According to ML-r²SCAN, Rb6Si2O7 [P2_1/c] (T = 300 K) has a median lifetime (heat carriers) of 3.52 ps. At the ML-r²SCAN level, Mg2BN2Br [R-3m] (T = 300 K) shows a median lifetime (heat carriers) of 5.8 ps. At the ML-r²SCAN level, CaZn2CrN4 [Pmn2_1] (T = 300 K) shows a median lifetime (heat carriers) of 22.5 ps. At the ML-r²SCAN level, ordered Mg0.5Cd0.5S [I-42d] (T = 300 K) shows a median lifetime (heat carriers) of 66 ps. According to ML-r²SCAN, RbSb5Se4S4 [C2/m] (T = 300 K) has a median lifetime (heat carriers) of 4.6 ps. According to ML-r2SCAN+rVV10, CdMgGe2As4 [I-4] (T = 300 K) has a median lifetime (heat carriers) of 78 ps. According to ML-r2SCAN+rVV10, Fr2SnAs2 [Ibam] (T = 300 K) has a median lifetime (heat carriers) of 6.0 ps. At the ML-r²SCAN level, Cu2BeGeSe2S2 [C2] (at 300 K) shows a median lifetime (heat carriers) of 55 ps. According to ML-r2SCAN+rVV10, GaAlSbAs [R3m] (T = 300 K) has a median lifetime (heat carriers) of 79 ps. At the ML-r²SCAN level, Mn2BiTe [P4/nmm] (T = 300 K) shows a median lifetime (heat carriers) of 14.8 ps. At the ML-r2SCAN+U level, LaCoSeO6 [P312] (T = 300 K) shows a median lifetime (heat carriers) of 8.0 ps. At the ML-r²SCAN level, AgZn2CrS4 [I-42m] (T = 300 K) shows a median lifetime (heat carriers) of 34.5 ps. According to ML-r²SCAN, RbCuHfSe2S [Cmcm] (T = 300 K) has a median lifetime (heat carriers) of 8.2 ps. At the ML-r2SCAN+U level, Ag2FeGaS4 [P-3m1] (T = 300 K) shows a median lifetime (heat carriers) of 2.81 ps. At the ML-r²SCAN level, BaAl2P2 [P6_3/mmc] (T = 300 K) shows a median lifetime (heat carriers) of 17.8 ps. According to ML-r2SCAN+rVV10, lead(IV) sulfide [R-3m] (T = 300 K) has a median lifetime (heat carriers) of 13.3 ps. At the ML-r2SCAN+rVV10 level, Cu2MgGeTe4 [I-42m] (T = 300 K) shows a median lifetime (heat carriers) of 55 ps. According to ML-r2SCAN+rVV10, LiKGa2Te4 [I-4] (T = 300 K) has a median lifetime (heat carriers) of 11.1 ps. At the ML-r2SCAN+U+rVV10 level, MnCr2O8 [P-3] (T = 300 K) shows a median lifetime (heat carriers) of 8.8 ps. At the ML-r²SCAN level, RhSbSe [Pca2_1] (T = 300 K) shows a median lifetime (heat carriers) of 27.3 ps. According to ML-r²SCAN, Na3Li3Gd2Al4O12 [P21] (at 300 K) has a median lifetime (heat carriers) of 9.5 ps. At the ML-r2SCAN+rVV10 level, Mg2Al2BiSbTe2 [P-1] (T = 300 K) shows a median lifetime (heat carriers) of 60 ps. According to ML-r²SCAN, In5S5Cl [Cmc2_1] (T = 300 K) has a median lifetime (heat carriers) of 2.58 ps. According to ML-r²SCAN, Sr2H3F [P-3m1] (at 300 K) has a median lifetime (heat carriers) of 5.5 ps.